Rough figures, taken from calculations and perturbed at random.

For the (3+/2+) thermodynamic transition level above the valence band edge of the vacancy–Si complex (Va_O–Si_Al) in rhombohedral perovskite lanthanum aluminium oxide, approximate DFT (r2SCAN) yields about 2.5 eV.
For arsenic replacing silicon at site 2 (surrounded by 1 Zr and 4 Si) in atomic plane 2 of sample 2 of an amorphous Zr₀.₅₀Si₀.₅₀ contact on silicon, the dopant segregation energy referenced to the bulk at the approximate HSE06 + SOC level of theory is about -0.72 eV.
Within approximate r²SCAN+rVV10 with HSE06 band edges, the ΔEc (top layer relative to the bottom layer) for the 2D heterostructure indium oxychloride/MoSSe comes to -0.89 eV.
Checked the approximate hybrid DFT (HSE06) binding energy (isolated defects minus complex) for neutral pair from neutral constituents for the As–As complex (As_Si–As_Si) in α-quartz silicon(IV) oxide (P3₂21) (remark: the host may rearrange around As_Si–As_Si(0)) and got about 2.04 eV.
[approximate hybrid DFT (HSE06)] The energy of segregation to the interface from within Si₀.₅Ge₀.₅ for the Si₀.₅Ge₀.₅/Si(001) interface containing F interstitials (1.69×10¹⁴ per cm²) (remark: the alloy is an ordered stand-in) is 0.0 eV.
The approximate hybrid DFT (HSE06) functional places the metastable (7+/6+) thermodynamic transition level below the conduction band edge for the S–C complex (S_O–C_O) in monoclinic hafnium(IV) oxide (P2₁/c) (remark: C_O–S_O(+6) may not be converged; a level of C_O–S_O may be missing) at about 5.4 eV.
The approximate r²SCAN with HSE06 band edges number for the p-type Schottky barrier height of the yttrium arsenide/zinc oxide (101̄0) contact (remark: this method failed its lab check) is about 2.34 eV.
System: the Re–Cl complex (Re_W–Cl_Se) in 2H-tungsten(IV) selenide; functional: approximate DFT (r2SCAN); lowest calculated energy vs. the NN pair (charge +2, separation 5.28 Å): about -0.2 eV.
At the approximate DFT (r2SCAN) level, the binding energy (isolated defects minus complex) for (C_As-S_As)× formed from C_As′ + S_As• for the S–C complex (S_As–C_As) in ZB gallium monoarsenide is 0.33 eV.
The predicted segregation energy normalised per defect for a (20-23) grain boundary in Ru with C in hole 3 and S for its roomy atom and its tight atom taken out, using approximate r²SCAN (Ansatz, on a learned potential's structure, coarse mesh), is -1.3 eV.
[approximate hybrid DFT (HSE06)] The migration energy barrier Em parallel to the (0 0 1) plane for B migration by the interstitial mechanism in BeO (P63mc, wurtzite, charge -1) is about 1.2 eV.
What does approximate hybrid DFT (HSE06) give for the metastable (1+/0) thermodynamic transition level below the conduction band edge of F on O's site next to F on O's site in HfSiO4 (I41/amd) (remark: F_O–F_O(0) has rearranged away from the named sites; the host may rearrange around F_O–F_O(0))? about 3.7 eV.
If you need the segregation energy normalised per defect for the Co Σ3(111) CSL boundary with N solute in interstitial void no. 1 (4-fold simulation cell), approximate r²SCAN (Ansatz, mesh ang: 32) gives about -0.02 eV.
Q: What is the approximate hybrid DFT (HSE06) binding energy (isolated defects minus complex) for (Al_Si-F_C)•• formed from Al_Si′ + F_C••• for the F–Al complex (F_C–Al_Si) in 4H-carborundum? A: about 3.0 eV.
The value we adopt for the approximate DFT (r2SCAN) metastable (1-/2-) thermodynamic transition level above the valence band edge of the Y–Al complex (Y_Zr–Al_Hf) in HfZrO₄ (hafnium zirconate) (Pc, an ordered alloy) is 0.5 eV.
According to approximate r²SCAN with hybrid band edges, the conduction band offset (insulator minus the semiconductor) for the SiGe₃/amorphous Tm₀.₇Al₀.₃O₀.₉₁N₀.₃₉ interface (remark: a learned potential made the glass; this method failed its lab check; 4f levels left out) equals 1.78 eV.
Approximate DFT (r2SCAN) | the interface of Si0.5Ge0.5 on Ge(001) (remark: the alloy is an ordered stand-in) | ΔEc (Si₀.₅Ge₀.₅ relative to Ge) | about -0.18 eV
The approximate hybrid DFT (HSE06) functional places the (1+/0) thermodynamic transition level above the valence band edge for the vacancy–N complex (Va_Sc–N_O) in bixbyite scandium sesquioxide at about 2.50 eV.
